Formula & Space group & Functional & Result \\
\hline
BaAu2SiSe4 & C2221 & ML-r²SCAN+rVV10 and r²SCAN & single-crystal elastic constant C44 9.7 GPa \\
tetragonal Cu12In4V2Si3 & P4/mmm, No. 123 & ML-DFT-r2SCAN & luminous transmittance of a 10 nm thick film 19.7 % \\